# Surrogate-model predictions (not calculations)

1. magnesium metaborate in #91: ML-HSE06 electronic permittivity 2.8
2. Ca2In2O5 in #9: ML-r2SCAN electronic permittivity 4.0
3. Y5O4F7 in #41: ML-r2SCAN electronic permittivity 3.1
4. NaNd2ReO6 in #14: ML-r²SCAN and HSE06 electronic permittivity 4.4
5. Ba2AgPO6 in #87: ML-r2SCAN electronic permittivity 5.6
6. Ra2GaSbO6 in #87: ML-r2SCAN electronic permittivity 4.6
7. Sr2FeTaO6 in #225: ML-r²SCAN+U and PBEsol+U electronic permittivity 5.4
8. C22H18N4O2 in #2: ML-r2SCAN electronic permittivity 3.2
9. CuAl3As2Se2 in #115: ML-HSE06 electronic permittivity 7.1
10. LiCu2PSe4 in #121: ML-HSE06 electronic permittivity 7.2
11. TiTaBiO6 in #9: ML-r²SCANh electronic permittivity 5.3
12. ordered Ba0.5Ca0.5Cl2 in #13: ML-HSE06 electronic permittivity 2.7
13. TiGeO4 in #14: ML-r2SCAN electronic permittivity 5.6
14. Gd2H4Se in #166: ML-r²SCAN and r²SCAN+rVV10 electronic permittivity 7.4
15. La5Y3O12 in #24: ML-HSE06 electronic permittivity 3.7
16. SrAl2S4 in P63/mcm: ML-r2SCAN electronic permittivity 4.1